Surrogate-model predictions

2H-MoS2 (P63/mmc), single Cu atom replacing Mo and Al substituting for Mo side by side; surrogate HSE06; binding energy (positive if they attract) (Al_Mo(-1) + Cu_Mo(0) + h⁺ → Al_Mo–Cu_Mo(0)): 0.71 eV